Machine-learning estimates, not calculations

wurtzite AlN in P63mc, Mg on Al's site next to interstitial Ni / ML-predicted HSE06 (remark: shallow levels aren't counted) / (1-/0) thermodynamic transition level above the valence band edge 3.27 eV
h-BN, As_N-C_N associate / ML-HSE06 (remark: shallow levels aren't counted) / (1-/0) thermodynamic transition level above the valence band edge 2.83 eV
sphalerite ZnTe, As_Te-Hf_Zn associate / estimated HSE06 (remark: shallow levels aren't counted) / (1-/1+) thermodynamic transition level above the valence band edge 1.8 eV
diamond cubic Si, Co_i-Li_i associate / ML-HSE06 (remark: shallow levels aren't counted) / (0/1+) thermodynamic transition level above the valence band edge 1 eV
periclase (MgO), Te_O-N_i associate / ML-estimated HSE06 (remark: shallow levels aren't counted) / (3+/4+) thermodynamic transition level above the valence band edge 0.25 eV
wurtzite ZnO in P6_3mc, No. 186, In_Zn-Ta_Zn associate / surrogate HSE06 (remark: shallow levels aren't counted) / (2+/3+) thermodynamic transition level above the valence band edge 1.72 eV
alpha-Al2O3, Be_Al-C_Al associate / ML-HSE06 (remark: shallow levels aren't counted) / (6-/5-) thermodynamic transition level above the valence band edge 7.82 eV
4H-SiC, Bi_C-C_Si associate / ML-predicted HSE06 (remark: shallow levels aren't counted) / (1+/2+) thermodynamic transition level above the valence band edge 0.42 eV